Q: What does ML-r2SCAN give for rhombohedral CrBiTe₂ [R3̄m]?
A: The permittivity at 633 nm (ε2) is 18.0.